Estimates, from a fitted model

# ML-estimated bulk modulus [GPa]; ML-estimated thermal conductivity [W/(cm K)]; ML-estimated volume per atom [Å³]
B6Te10Pb = 26.4 0.0218 26
Al9Li2Y5 = 72 0.189 21
Sc6N = 76 0.053 21
Y4Ni3P12Ru4 = 135 0.083 15.7
CsBr3O2 = 10.4 0.0058 29
NbBiCu2O6 = 80 0.0184 12.5
Cs2CuSeO5 (No. 15) = 26.0 0.0144 19.7
KC3 = 26.6 0.128 18.7